Estimates, from a fitted model

Columns: ML-estimated band gap energy [eV]; ML-estimated nanoindentation hardness [HV]; ML-estimated rigidity modulus [GPa]
Cs0.8Rb0.2Sb2S4: 2.0 75 12
Ni(SLi)2: 1.2 228 25
Zn(AsSe2)2: 1.5 126 15
Sr2Ni0.88Zn0.12TeO6: 3.9 757 50
CsScAs2O7: 5.0 473 32
Se0.25Te0.75: 0.66 90 15
NdNiCl0.2O1.8: 1.3 701 52
In3Te2S: 0.65 131 18